Machine-learning estimates, not calculations

ML-predicted r²SCAN+rVV10 predicts that Fm-3m Ac(111) on P4/mmm BaNb4O6(001) has a work of separation of 2 J/m2.